- tetragonal TaMn7Ge4Ga12 (I4/mmm, #139): ML-DFT (r2SCAN) formation enthalpy -0.11 eV per atom